Estimates from a network trained on simulations:

When a cubic La2Sn2O7(100)/hexagonal CdS(10-10) stack is calculated with ML-r²SCAN+rVV10 (remark: this method failed a lab check), the interface separation energy is 1.2 J m⁻². We ran ML-r²SCAN on Ca4Zn6Sn2Ir7Rh (P-4m2) and found that its Drude plasma energy ħΩ_p is 3.3 eV. We ran ML-r²SCAN+rVV10 on Sr8Al3GaSn4N4 (Imm2) and found that its modulus of rigidity is 35 GPa. We ran ML-r²SCAN on Mg4Lu2AsP (Pmmm, orthorhombic) and found that its incompressibility is 59 GPa. When Cd2TiRb3F9 (I4/mmm, tetragonal) is calculated with ML-HSE, the predicted VBM–CBM gap is 1.8 eV. When the (111) surface of Ba2AlTaO6 (Fm-3m) is calculated with ML-r²SCAN, the E_surf is 1.4 J m⁻². We ran ML-r²SCAN+rVV10 with HSE06 band edges on 1L-PtSe2 supported on ZrC(100) (remark: this method failed a lab check) and found that its electron injection barrier is 0.5 eV. When ScP7 (Pmc2_1, orthorhombic) is calculated with ML-r²SCAN, the modulus of rigidity is 44 GPa. When C14H28Li4O20 (P-1, triclinic) is calculated with ML-HSE, the predicted VBM–CBM gap is 5.8 eV. When O-site N in Ti3Zn2O8 (P4_332, cubic) is calculated with ML-r²SCAN with HSE06 band edges (remark: further charges may be stable), the E(+/0) - E_VBM is 1.5 eV. When La5Zn3SiSbC (Fmmm) is calculated with ML-r²SCAN (remark: without LO-TO splitting), the highest optical phonon frequency at Γ is 415 cm^-1. When AgNbAs2O8 (P-3m1, trigonal) is calculated with ML-r²SCAN, the ε_∞ is 3.7. We ran ML-r²SCAN on GaSnCuSe3 (C222_1, orthorhombic) and found that its incompressibility is 46 GPa. We ran ML-r²SCAN with HSE06 band edges on Zn-site Mn in ZnBe3O4 (Pm-3m, cubic) (under the most favorable growth conditions for the defect) (remark: further charges may be stable) and found that its defect formation energy at mid-gap is -0.2 eV. We ran ML-r²SCAN+rVV10 on Ca3S6Bi (P31c, trigonal) and found that its incompressibility is 43 GPa. We ran ML-r²SCAN on TbAsNi (Pnma) (remark: 4f levels left out) and found that its predicted VBM–CBM gap is 0.0 eV. When melt-quenched amorphous silicon lanthanum magnesium oxide (Si0.72La0.16Mg0.12O1.8) is calculated with ML-r²SCAN (remark: a learned potential made the glass), the predicted electronic band gap taking tail states into account is 4.4 eV. We ran ML-RPBE on the (10-1) facet of AlLaBa3GeO8 (Pc, monoclinic) and found that its E_ads(H) from RPBE is 0.4 eV. We ran ML-HSE on Nd4Si2O7Se3 (I4_1/amd, tetragonal) and found that its ε_∞ is 5.0. We ran ML-HSE06+SOC on the junction between GaAs1−xSbx (x = 0.1875) and AlP, pseudomorphic on InP(001) (remark: this method failed a lab check) and found that its electron barrier from GaAs0.8125Sb0.1875 into AlP is 0.0 eV. We ran ML-r²SCAN+rVV10 with HSE06 band edges on a cubic Cu3TaSe4(110)/tetragonal Ba2HfS4(001) junction and found that its hole barrier from Cu3TaSe4 into Ba2HfS4 is 0.6 eV. When Pb2MgWO6 (P-4m2) is calculated with ML-r²SCAN (remark: without LO-TO splitting), the highest optical phonon frequency at Γ is 852 cm^-1. When the (110) facet of NaGe2P3 (Cmc2_1, orthorhombic) is calculated with ML-r²SCAN, the ionisation energy is 4.9 eV. We ran ML-r²SCAN on Mg3Mo deposited on a-Al2O3 (remark: a learned potential made the glass) and found that its rigid work of separation is 1.6 J m⁻².